These calculated values have been blurred a little, so none is exact

compound & space group & system & theory & remark & result \\
\hline
alpha-quartz SiO$_{2}$ & P3$_{2}$21 & complex formed by a tin-for-silicon substitution and a vacant oxygen site & approximate DFT-HSE06 & the host may rearrange around Sn_Si–v_O(-2) & double acceptor level (2-/-) above E$_{v}$ 7.49 eV \\
monoclinic HfO2 & P21/c & Ba on Hf's site next to N on O's site & approximate DFT-HSE06 & - & E$_{b}$ for $\mathrm{Ba_{Hf}}$[2-] + $\mathrm{N_{O}}$[-] ⇌ ($\mathrm{Ba_{Hf}}$–$\mathrm{N_{O}}$)[3-] (positive = bound) -1.71 eV \\
4H-SiC & P63mc & S on C's site next to vanadium (V, which isn't a vacancy) on Si's site & approximate DFT-HSE06 & - & donor level (0/+) above E$_{v}$ 2.28 eV \\
monoclinic ZrO2 & P21/c & N on O's site next to Ti on Zr's site & approximate DFT-HSE06 & - & E$_{b}$ for $\mathrm{N_{O}}$[-] + $\mathrm{Ti_{Zr}}$[-] ⇌ ($\mathrm{N_{O}}$–$\mathrm{Ti_{Zr}}$)[2-] (positive = bound) 0.04 eV \\
wurtzite AlN & P63mc & Y on Al's site next to interstitial N & approximate DFT-HSE06 & - & transition level (3-/-) below E$_{c}$ 0.81 eV \\
theta-Al2O3 & C2/m & Ga on Al's site next to a vacancy of Al & approximate DFT-HSE06 & - & double acceptor level (2-/-) below E$_{c}$ 5.21 eV \\